Approximate values from a learned model for materials that may not exist.

- Fr3Rb4Si3Ag2F21 (space group P2_1, #4), T/K = 300: ML-DFT-r2SCAN isotopically pure lattice thermal conductivity 0.4 W/(m K)
- Nd2UO6 (space group P-31m), temperature: 300: ML-DFT-r2SCAN mean lattice thermal conductivity with one isotope of each element at 300 K by the Boltzmann equation in r2SCAN 6 W/(m K)
- potassium pertechnetate (space group Pbcn, #60), T/K = 300: ML-DFT-r2SCAN isotopically pure lattice thermal conductivity 0.7 W/(m K)
- TlCoO2(OH)2 (space group Cm, #8): ML-DFT-r2SCAN mean lattice thermal conductivity with one isotope of each element at 300 K by the Boltzmann equation in r2SCAN 11 W/(m K)
- Lu2RuO5 (space group C2/m, #12), T/K = 300: ML-DFT-r2SCAN isotopically pure lattice thermal conductivity 6 W/(m K)
- Rb4MnCl6 (space group R-3c), at 300 K: ML-r²SCAN+U+rVV10 isotopically pure lattice thermal conductivity 0.6 W/(m K)
- CdTl2O4 (space group Fd-3m): ML-DFT-r2SCAN mean lattice thermal conductivity with one isotope of each element at 300 K by the Boltzmann equation in r2SCAN 7 W/(m K)
- MgF3 (space group R-3c, #167), T/K = 300: ML-DFT-r2SCAN isotopically pure lattice thermal conductivity 10 W/(m K)
- bismuth arsenate (space group I4_1/a, #88), T/K = 300: ML-DFT-r2SCAN isotopically pure lattice thermal conductivity 2.6 W/(m K)
- Sr8Ca4Bi7As (space group Pmm2, #25), temperature: 300: ML-r²SCAN+rVV10 mean lattice thermal conductivity with one isotope of each element at 300 K by the Boltzmann equation in r2SCAN 0.8 W/(m K)
- Sr2Al2SnO7 (space group P21), at 300 K: ML-DFT-r2SCAN isotopically pure lattice thermal conductivity 2.9 W/(m K)
- RbInO2 (space group Pnma, #62): ML-DFT-r2SCAN mean lattice thermal conductivity with one isotope of each element at 300 K by the Boltzmann equation in r2SCAN 5 W/(m K)
- MgAlH5 (space group Fd-3m): ML-DFT-r2SCAN mean lattice thermal conductivity with one isotope of each element at 300 K by the Boltzmann equation in r2SCAN 13 W/(m K)
- BaPbZr2O6 (space group Pmc2_1, #26), temperature: 300: ML-DFT-r2SCAN mean lattice thermal conductivity with one isotope of each element at 300 K by the Boltzmann equation in r2SCAN 1.6 W/(m K)
- Cs2ThTe3 (space group C2/m, #12): ML-DFT-r2SCAN mean lattice thermal conductivity with one isotope of each element at 300 K by the Boltzmann equation in r2SCAN 0.7 W/(m K)
- LiGaSi2O6 clinopyroxene (space group C2/c, #15): ML-DFT-r2SCAN mean lattice thermal conductivity with one isotope of each element at 300 K by the Boltzmann equation in r2SCAN 5 W/(m K)
- IrSiSb (space group Pbca, #61): ML-DFT-r2SCAN mean lattice thermal conductivity with one isotope of each element at 300 K by the Boltzmann equation in r2SCAN 17 W/(m K)
- Mn6NO3F9 (space group P-1, #2), T/K = 300: ML-r²SCAN+U isotopically pure lattice thermal conductivity 2.8 W/(m K)
- Ba2YSbO6 (space group Fm-3m), at 300 K: ML-DFT-r2SCAN isotopically pure lattice thermal conductivity 5 W/(m K)
- K2CdSnTe3S (space group Cm, #8), T/K = 300: ML-r²SCAN+rVV10 isotopically pure lattice thermal conductivity 0.7 W/(m K)
- ordered Al1.5Ga0.5Se3 (space group F222, #22): ML-DFT-r2SCAN mean lattice thermal conductivity with one isotope of each element at 300 K by the Boltzmann equation in r2SCAN 4 W/(m K)
- TlAg2Ga3Al4Se12 (space group P2_1, #4), temperature: 300: ML-DFT-r2SCAN mean lattice thermal conductivity with one isotope of each element at 300 K by the Boltzmann equation in r2SCAN 0.4 W/(m K)
- CaMgCo2S5 (space group P-3m1, #164): ML-r²SCAN+rVV10 mean lattice thermal conductivity with one isotope of each element at 300 K by the Boltzmann equation in r2SCAN 9 W/(m K)
- h-yttrium orthoferrite (space group P6_3cm, #185), T/K = 300: ML-r²SCAN+U isotopically pure lattice thermal conductivity 11 W/(m K)
- NaNpSbO6 (space group P312, #149): ML-DFT-r2SCAN mean lattice thermal conductivity with one isotope of each element at 300 K by the Boltzmann equation in r2SCAN 5 W/(m K)
- Sr2GaO3Cl (space group P4/nmm), at 300 K: ML-DFT-r2SCAN isotopically pure lattice thermal conductivity 4 W/(m K)
- K3Na2Bi5Te10 (space group P1): ML-DFT-r2SCAN mean lattice thermal conductivity with one isotope of each element at 300 K by the Boltzmann equation in r2SCAN 0.5 W/(m K)
- BiAsO3 (space group R-3, #148): ML-DFT-r2SCAN mean lattice thermal conductivity with one isotope of each element at 300 K by the Boltzmann equation in r2SCAN 3.1 W/(m K)
- Mg4Al2In2Sb2Se3S8 (space group Pc): ML-r²SCAN+rVV10 mean lattice thermal conductivity with one isotope of each element at 300 K by the Boltzmann equation in r2SCAN 2.4 W/(m K)
- Na2LaTcO6 (space group P2_1, #4), T/K = 300: ML-DFT-r2SCAN isotopically pure lattice thermal conductivity 1.4 W/(m K)
- Sr6Bi2O11 (space group P1, #1), T/K = 300: ML-DFT-r2SCAN isotopically pure lattice thermal conductivity 1.9 W/(m K)
- La3Fe2Cu2WO12 (space group R-3, #148), T/K = 300: ML-r²SCAN+U isotopically pure lattice thermal conductivity 2.2 W/(m K)